Calculated results with some random noise added

compound & case & theory & binding energy (positive if they attract) (Fermi level at the conduction band's bottom) [eV] \\
\hline
monoclinic hafnium(IV) oxide & In$_{Hf}$-Zr$_{Hf}$ associate & approximate HSE06 & -0.07 \\